Compound  Space group  Functional  Result
Cd$_{3}$Mn$_{3}$K$_{20}$Te$_{4}$As$_{6}$Se$_{3}$  C222  ML-r²SCAN+rVV10  m$_{h}$* 5.3 m₀
InRbI$_{4}$  R3c  ML-r²SCAN+rVV10  m$_{h}$* 2.45 m₀
magnesium wolframate  Cmce  ML-r²SCAN  m$_{h}$* 3.12 m₀
Pb$_{6}$Ca$_{3}$I$_{4}$Br$_{2}$O$_{6}$  P$\bar{1}$  ML-r²SCAN, averaged at 300 K, over all directions  mean hole effective mass m$_{h}$* 1.81 m₀
NpPb$_{2}$S$_{4}$  P$\bar{1}$  ML-r²SCAN+rVV10  m$_{h}$* 1.58 m₀
TlSrBiTeO6  F-43m  ML-r²SCAN+rVV10  m$_{h}$* 0.77 m₀
NpHgO$_{4}$  Immm  ML-r²SCAN  m$_{h}$* 11.5 m₀
CsLiLa2Se4  Cmcm  ML-r²SCAN+rVV10  m$_{h}$* 1.69 m₀